Values estimated by a neural network:

Formula	Theory	Remark	Electron barrier [eV]
TiPt3 on top of InAlAs2(001)	ML-r2SCAN with HSE06 band edges	this method failed a lab check	0.6
Zr2Si on top of ZnO(000-1)	ML-r2SCAN with HSE06 band edges	this method failed a lab check	0.1
MoN on top of β-Ga2O3(100)	ML-r2SCAN with HSE06 band edges	this method failed a lab check	0.5
ScCu on top of β-Ga2O3(100)	ML-r2SCAN with HSE06 band edges	this method failed a lab check	0.0
Nb3Ga on H-terminated diamond(110)	ML-r2SCAN with HSE06 band edges	this method failed a lab check	4.9
TiSe on top of ZnSe(001)	ML-r2SCAN with HSE06 band edges	this method failed a lab check	1.2
PdSb on top of Si(111)	ML-r2SCAN with HSE06 band edges	this method failed a lab check	0.6
LaNi5 on top of ZnO(000-1)	ML-r2SCAN with HSE06 band edges	this method failed a lab check	0.0